Surrogate-model predictions

CuAu-I ordered InGaAs2 (space group P-4m2), interstitial O atom with N at a site normally held by As as its nearest neighbour, an ordered alloy by surrogate HSE06 → association energy for N_As(0) + O_i(0) → N_As–O_i(0) 0.61 eV
hexagonal La2O3 (space group P-3m1), As on O's site next to a vacancy of O by ML-HSE06 → fixed-charge binding energy for As_O(+3) + v_O(+2) → As_O–v_O(+5) -0.04 eV
bulk 2H-MoS2, nearest-neighbour pair of Zn substituting for Mo and substitutional Ti on the Mo site by ML-estimated HSE06 → charge-neutral pair binding energy 0.49 eV
polar orthorhombic HfO2, W on Hf's site next to Y on Hf's site by surrogate HSE06 → binding energy (positive if they attract) (between neutral defects) 3.15 eV
alpha-GaN, interstitial F next to interstitial Ga by estimated HSE06 → binding energy when E_F lies at mid-gap 2.25 eV
4H-SiC, nearest-neighbor pair of a carbon vacancy and silicon in place of one carbon atom by ML-HSE06 → binding energy with the Fermi level at the conduction band's bottom 1.37 eV
beta-Si3N4 (space group P63/m), nearest-neighbor pair of a V_N vacancy and an As_Si substitution by surrogate HSE06 → binding energy in the neutral charge state 3.97 eV
ZnTe (space group F-43m), Al_Zn-Cu_i complex by ML-predicted HSE06 → fixed-charge binding energy (q = 0) 0.64 eV
zinc-blende ZnSe, first-neighbour pair formed by the Ag-on-Zn substitution and a single Be interstitial by ML-estimated HSE06 → pair binding energy for a Fermi level at the conduction band's bottom 0.45 eV
monoclinic ZrO2, F interstitial immediately neighbouring the Ba-on-Zr substitution by ML-predicted HSE06 → binding energy (attraction positive) for Ba_Zr(-2) + F_i(-1) → Ba_Zr–F_i(-3) 0.47 eV
beta-Ga2O3 (space group C2/m), Ta at a site normally held by Ga with the Sn_Ga substitutional defect as its nearest neighbour by estimated HSE06 → binding energy (positive if they attract) (Sn_Ga(+1) + Ta_Ga(0) → Sn_Ga–Ta_Ga(+1)) 0.04 eV
zinc-blende GaP (space group F-43m), 1NN complex of the Cr_i defect with one Zr atom in place of a host Ga atom by ML-estimated HSE06 → binding energy of the pair in charge state +2 -0.04 eV
rutile SnO2, one Lu atom in place of a host Sn atom and the V_Sn defect side by side by ML-HSE06 → defect-pair binding energy for Lu_Sn(-1) + v_Sn(-1) → Lu_Sn–v_Sn(-2) 0.74 eV
B4 ZnO, nearest-neighbor pair of interstitial nitrogen and a Mn_Zn substitution by ML-estimated HSE06 → binding energy in the neutral charge state 0.92 eV
wurtzite AlN, complex of a Zn_Al substitution and a sodium atom at an interstitial site by ML-HSE06 → binding energy (positive if they attract) (Zn_Al(0) + Na_i(+1) → Zn_Al–Na_i(+1)) 0.3 eV
diamond, extra Mn atom between lattice sites and Cu at an interstitial site side by side by estimated HSE06 → association energy for Cu_i(+1) + Mn_i(+1) → Cu_i–Mn_i(+2) 0.32 eV
Si2N2O (space group Cmc21), Ga at a Si site next to a F_i interstitial by ML-HSE06 → binding energy with pair and constituents neutral 1.22 eV
anatase TiO2 (space group I41/amd), Y_Ti-Zn_Ti complex by surrogate HSE06 → binding energy (positive if they attract) (between neutral defects) 0.63 eV
HfZrO4 (space group Pc), interstitial Fe atom and N substituting for O on neighbouring sites, an ordered alloy by estimated HSE06 → complex binding energy, N_O(-1) + Fe_i(+2) → N_O–Fe_i(+1) 1.15 eV
α-quartz SiO2, Sn_Si-Be_i complex by ML-predicted HSE06 → binding energy in the neutral charge state 2.16 eV
zinc-blende GaAs, Ga-on-As substitution and Na on the Ga sublattice side by side by ML-predicted HSE06 → binding energy (positive if they attract) (Ga_As(+1) + Na_Ga(0) → Ga_As–Na_Ga(+1)) 1.52 eV
rock-salt MgO, nearest-neighbor pair of Zr replacing a Mg atom and an Y_Mg substitution by ML-estimated HSE06 → energy lowering upon pairing, Y_Mg(0) + Zr_Mg(0) + e⁻ → Y_Mg–Zr_Mg(-1) 0.95 eV
α-Al2O3, complex of beryllium at an aluminum site and lithium replacing an aluminum atom by ML-estimated HSE06 → binding energy when E_F lies at the conduction band's bottom -0.94 eV
zinc-blende AlAs, P at a site normally held by As paired with a single Zn atom replacing Al at nearest-neighbour distance by surrogate HSE06 → neutral-state association energy 0.1 eV
bixbyite In2O3, nearest-neighbor pair of an iron atom at an interstitial site and sulfur replacing an oxygen atom by ML-estimated HSE06 → binding energy with the Fermi level at the conduction band's bottom 0.12 eV
diamond-cubic Ge, complex of the Mg_Ge substitutional defect and the N_Ge substitutional defect at nearest-neighbour separation by surrogate HSE06 → binding energy for E_F pinned at the conduction band's bottom 1.07 eV
rhombohedral perovskite LaAlO3, Re substituting for La paired with K occupying one Al site at nearest-neighbour distance by ML-estimated HSE06 → binding energy in the neutral charge state 4.8 eV
diamond cubic Si (space group Fd-3m), Sb_Si-Cu_i complex by ML-HSE06 → binding energy in the neutral charge state 0.25 eV
zinc-blende SiGe, nearest-neighbor pair of a Co interstitial and S replacing a Si atom, an ordered alloy by ML-predicted HSE06 → complex binding energy with E_F at mid-gap 0.38 eV
zinc-blende ZnS (space group F-43m), Si on Zn's site next to interstitial H by ML-predicted HSE06 → binding energy (attraction positive) for Si_Zn(+2) + H_i(-1) → Si_Zn–H_i(+1) 1.83 eV
InGaZnO4 (space group P2/m), O interstitial as a nearest neighbour of Ti at a site normally held by Ga, an ordered alloy by surrogate HSE06 → binding energy (positive if they attract) (Ti_Ga(+1) + O_i(+1) → Ti_Ga–O_i(+2)) -0.42 eV
bulk 2H-WSe2, O at a site normally held by Se as a nearest neighbour of the Mg-on-W substitution by ML-HSE06 → binding energy (attraction positive) for Mg_W(0) + O_Se(0) → Mg_W–O_Se(0) 0.86 eV